LaY$_2$H$_3$S$_3$ (I$\bar{4}$3m) by ML-DFT-r2SCAN → zero-point energy 83 meV/atom
Mg5PbIn4 (P4/mmm) by ML-DFT-r2SCAN → second-order elastic constant C$_{13}$ 37 GPa